These calculated values have been blurred a little, so none is exact

Within approximate HSE06 hybrid DFT, Bi on Ge's site next to Bi on Ge's site in diamond-cubic Ge (space group Fd-3m) is found to have a pair binding energy (positive means attraction) for neutral defects of 0.56 eV.
Within approximate HSE06 hybrid DFT, the O_S–Se_S pair in 2H-MoS2 is found to have a pair binding energy (positive means attraction) for (O_S–Se_S)× from O_S× + Se_S× of 0.05 eV.
Within approximate HSE06 hybrid DFT, the C_N–P_Si pair in beta-Si3N4 (space group P63/m, hexagonal) (remark: some electrons of C_N–P_Si(-4) may be the host's own; C_N–P_Si(-4) may not be converged; some electrons of P_Si(-3) may be the host's own) is found to have a pair binding energy (positive means attraction) for (C_N–P_Si)′′′′ from C_N′ + P_Si′′′ of -0.89 eV.
A vacancy of O next to interstitial H in alpha-quartz GeO2 (space group P3121) was studied in approximate HSE06 hybrid DFT, where its pair binding energy (positive means attraction) for neutral defects equals 0.59 eV.
Within approximate HSE06 hybrid DFT, the Hf_In–Sn_In pair in monoclinic InGaZnO4 (space group P2/m, monoclinic) (ordered arrangement of the alloy atoms) is found to have a pair binding energy (positive means attraction) for (Hf_In–Sn_In)•• from Hf_In• + Sn_In• of 0.03 eV.
Within approximate HSE06 hybrid DFT, Ga on Si's site next to interstitial K in α-quartz SiO2 (space group P3221) is found to have a pair binding energy (positive means attraction) for (Ga_Si–K_i)× from Ga_Si′ + K_i• of 0.82 eV.
Ge on Si's site next to Se on Si's site in diamond cubic Si (space group Fd-3m) was studied in approximate HSE06 hybrid DFT, where its pair binding energy (positive means attraction) for (Ge_Si–Se_Si)• from Ge_Si× + Se_Si• equals 0.27 eV.
Within approximate HSE06 hybrid DFT, the Mg_B–Vac_B pair in hexagonal BN (remark: Mg_B–v_B(+1) can rearrange into a lower defect; Mg_B–v_B can rearrange into a lower defect; v_B can rearrange into a lower defect) is found to have a pair binding energy (positive means attraction) for (Mg_B–Vac_B)• from Mg_B• + Vac_B× of 3.07 eV.